Learned estimates of DFT results for known or invented materials:

Task: estimate the ML-DFT-r2SCAN result for amorphous Si87Ga13 oxynitride with 16% N (remark: a learned potential made the glass).
Answer: static dielectric constant 5.01

Task: estimate the ML-DFT-r2SCAN result for melt-quenched amorphous aluminum silicon strontium oxide (Al₀.₇₁Si₀.₂₁Sr₀.₀₈O₁.₅₆₅) (remark: a learned potential made the glass).
Answer: static dielectric constant 7.8

Task: estimate the ML-DFT-r2SCAN result for amorphous Y55Si36Al9 oxide (remark: a learned potential made the glass).
Answer: static dielectric constant 12.1

Task: estimate the ML-DFT-r2SCAN result for melt-quenched amorphous AlMgScON (27.6 at.% Al, 16 at.% Mg, 4.8 at.% Sc, 25.8 at.% O and 25.8 at.% N) (remark: a learned potential made the glass).
Answer: static dielectric constant 11.1